ML estimates for known or invented materials (not first-principles results)

ML-r2SCAN run on a-Si20B17O5H58 (mass density 2.318 g cm⁻³) (remark: a learned potential made the glass) finished: static dielectric constant = 9.1
ML-r2SCAN run on amorphous Ti50Se38Te12 (remark: a learned potential made the glass) finished: static dielectric constant = 19.8